Surrogate-model predictions

Within ML-r²SCAN+rVV10, P63/mmc Hf3Al3C5(0001)/Pnma SrNbO3(100) is found to have an ideal work of separation (W_sep) of 2.43 J m⁻². Fm-3m YH2(111)/P-3m1 La2O2Se(0001) was studied in ML-r²SCAN+rVV10 (remark: this method failed a lab check: work of separation), where its ideal work of separation (W_sep) equals 0.81 J m⁻². Im-3m Na(100)/P63/mmc NiSb(10-11) was studied in ML-r²SCAN+rVV10, where its ideal work of separation (W_sep) equals 1.26 J m⁻². Im-3m Nb(100)/P-3m1 CaI2(0001) was studied in ML-r²SCAN+rVV10 (remark: this method failed a lab check: work of separation), where its ideal work of separation (W_sep) equals 0.41 J m⁻². Fd-3m Si(100) on Pm-3m K3AuO(100) was studied in ML-r²SCAN+rVV10, where its ideal work of separation (W_sep) equals 1.3 J m⁻². I4/mmm Hf3Te2(001) on Fm-3m Rh(111) was studied in ML-r²SCAN+rVV10, where its ideal work of separation (W_sep) equals 1.55 J m⁻². Within ML-r²SCAN+rVV10, Fm-3m Pd(100)/C2/c GdNbO4(010) (remark: this method failed a lab check: work of separation) is found to have an ideal work of separation (W_sep) of 0.95 J m⁻². Within ML-r²SCAN+rVV10, P6/mmm LaZn5(10-10)/P42/nmc Nb4O5(101) is found to have an ideal work of separation (W_sep) of 2.32 J m⁻². Within ML-r²SCAN+rVV10, R-3m LaSb5O12(10-14)/Pnma GeS(001) is found to have an ideal work of separation (W_sep) of 1.18 J m⁻². Within ML-r²SCAN+rVV10, Fm-3m Rb2SnCl6(111)/P-3m1 MgI2(0001) is found to have an ideal work of separation (W_sep) of 0.21 J m⁻². I-42d CaGeN2(100)/P4/nmm AcOBr(001) was studied in ML-r²SCAN+rVV10, where its ideal work of separation (W_sep) equals 0.62 J m⁻². Within ML-r²SCAN+rVV10, Fm-3m Pb(111)/I41/a SrAu2O4(112) (remark: this method failed a lab check: work of separation) is found to have an ideal work of separation (W_sep) of 2.14 J m⁻².